Machine-learning estimates, not calculations

When Ga at a site normally held by Mo and a vacancy left by a missing Mo atom on neighbouring sites in 2H-MoS2 (P63/mmc) is calculated with ML-estimated HSE06 (remark: shallow levels aren't counted), the location of ε(-2/-3) above the valence band edge is 0.87 eV.
We ran ML-HSE06 on Cl occupying one O site as a nearest neighbour of a single Ni interstitial in quartz-type GeO2 (remark: shallow levels aren't counted) and found that its ε(+2/+1) referenced to the valence band edge is 1.86 eV.
When the nearest-neighbour pair of the N_i defect and interstitial Be in hafnon, HfSiO4 is calculated with ML-HSE06 (remark: shallow levels aren't counted), the transition level above valence band (0/-2) is 6.11 eV.
When substitutional sulfur on the nitrogen sublattice beside barium replacing a boron atom in bulk hexagonal BN is calculated with ML-estimated HSE06 (remark: shallow levels aren't counted), the +2/+1 charge-state transition energy above the VBM is 0.72 eV.
When the P-on-Hf substitution next to one La atom in place of a host Hf atom in monoclinic HfO2 is calculated with estimated HSE06 (remark: shallow levels aren't counted), the thermodynamic 0/-2 level above the valence band is 4.34 eV.
When the Mg_C-H_i pair in 3C-SiC (F-43m) is calculated with ML-predicted HSE06 (remark: shallow levels aren't counted), the energy of the +1/0 transition above the valence band top is 0.92 eV.
We ran ML-predicted HSE06 on F on O's site next to interstitial Fe in low quartz (SiO2) (remark: shallow levels aren't counted) and found that its position of the +2/+1 level above the VBM is 2.16 eV.
We ran ML-HSE06 on P on O's site next to Ti on Zr's site in monoclinic ZrO2 (remark: shallow levels aren't counted) and found that its energy of the +3/-1 transition above the valence band top is 2.68 eV.
When the C_F-Y_Ca complex in alpha-CaF2 is calculated with ML-predicted HSE06 (remark: shallow levels aren't counted), the transition level above valence band (+1/0) is 4.5 eV.
We ran estimated HSE06 on the V_P defect and W occupying one In site side by side in zinc-blende InP (remark: shallow levels aren't counted) and found that its location of ε(+3/+2) above the valence band edge is 0.04 eV.
When the first-neighbour pair formed by substitutional La on the Al site and the Ni interstitial in α-Al2O3 (R-3c) is calculated with surrogate HSE06 (remark: shallow levels aren't counted), the +1/0 level, VBM-referenced is 4.41 eV.
When a nearest-neighbor pair of S replacing an As atom and a Li_Ga substitution in ZB GaAs is calculated with ML-estimated HSE06 (remark: shallow levels aren't counted), the transition level above valence band (0/-1) is 0.04 eV.
We ran ML-predicted HSE06 on a complex of a Cl atom at an interstitial site and interstitial Cu in rutile SnO2 (P42/mnm) (remark: shallow levels aren't counted) and found that its ε(+3/+2) − E_V is 1.11 eV.
We ran estimated HSE06 on Mg on Si's site next to interstitial N in beta-Si3N4 (remark: shallow levels aren't counted) and found that its ε(+1/0) − E_V is 0.85 eV.
When N on the O sublattice immediately neighbouring a single I atom replacing N in sinoite (Si2N2O) is calculated with ML-estimated HSE06 (remark: shallow levels aren't counted), the ε(+2/+1) − E_V is 0.65 eV.
When the Cl interstitial adjacent to a single Be interstitial in diamond is calculated with ML-predicted HSE06 (remark: shallow levels aren't counted), the location of ε(+2/+1) above the valence band edge is 0.78 eV.
When a S atom occupying an O site beside C replacing an O atom in c-In2O3 is calculated with estimated HSE06 (remark: shallow levels aren't counted), the transition level above valence band (+6/+4) is 1.19 eV.
We ran ML-estimated HSE06 on Mg on Zr's site next to a vacancy of Hf in HfZrO4 (Pc) (an ordered alloy) (remark: shallow levels aren't counted) and found that its -3/-4 level, VBM-referenced is 2.12 eV.
We ran ML-predicted HSE06 on Si at a site normally held by Zn as a nearest neighbour of substitutional Ge on the Zn site in InGaZnO4 (P2/m) (an ordered alloy) (remark: shallow levels aren't counted) and found that its +4/+2 charge-state transition energy above the VBM is 2.84 eV.
We ran ML-HSE06 on the nearest-neighbour configuration of B occupying one Ce site and one K atom in an interstitial position in ceria (CeO2) (Fm-3m) (remark: shallow levels aren't counted) and found that its thermodynamic charge transition level (+2/+1) from the valence band is 0.81 eV.
When a Na-for-Zn substitution neighboring the vanadium interstitial in wurtzite ZnO (P63mc) is calculated with ML-HSE06 (remark: shallow levels aren't counted), the (2+/+) CTL above the VBM is 1.79 eV.
We ran estimated HSE06 on the I-on-N substitution and the Ta_Al substitutional defect side by side in wurtzite AlN (remark: shallow levels aren't counted) and found that its energy of the -1/-2 transition above the valence band top is 5.54 eV.
We ran estimated HSE06 on a complex of Mg at a W site and an extra, interstitial F atom in 2H-WS2 (P63/mmc) (remark: shallow levels aren't counted) and found that its transition level above valence band (-2/-3) is 1.26 eV.
We ran ML-predicted HSE06 on Li on the Mg site paired with P at an O site in rock-salt MgO (remark: shallow levels aren't counted) and found that its transition level above valence band (0/-1) is 2.85 eV.
We ran surrogate HSE06 on Mn on Ga's site next to interstitial Ni in In0.5Ga0.5As, with In and Ga in alternate (001) planes (the real alloy is mostly random) (remark: shallow levels aren't counted) and found that its ε(0/-1) − E_V is 0.4 eV.
We ran estimated HSE06 on I on O's site next to Sc on Y's site in cubic Y2O3 (Ia-3) (remark: shallow levels aren't counted) and found that its thermodynamic charge transition level (+4/+3) from the valence band is 0.05 eV.
We ran ML-predicted HSE06 on molybdenum substituting for zinc beside substitutional aluminum on the zinc sublattice in zinc-blende ZnS (remark: shallow levels aren't counted) and found that its ε(+2/+1) − E_V is 1.44 eV.
When the nearest-neighbour configuration of the Ta-on-Ga substitution and the Al_Ga substitutional defect in wurtzite GaN is calculated with estimated HSE06 (remark: shallow levels aren't counted), the ε(+2/+1) − E_V is 2.5 eV.
We ran ML-HSE06 on C occupying one O site next to Mg substituting for Sc in bixbyite Sc2O3 (remark: shallow levels aren't counted) and found that its transition level above valence band (0/-1) is 3.52 eV.
When a complex of a Cl_O substitution and Zn substituting for Ti in anatase TiO2 is calculated with ML-HSE06 (remark: shallow levels aren't counted), the thermodynamic charge transition level (+7/+6) from the valence band is 0.81 eV.
When the Cu_i-Mn_i complex in silicon is calculated with surrogate HSE06 (remark: shallow levels aren't counted), the +1/0 charge-state transition energy above the VBM is 0.7 eV.